ML-r2SCAN predicts that TaVAl2 in Fm-3m has a reflectance (λ = 550 nm) of 53.1 %.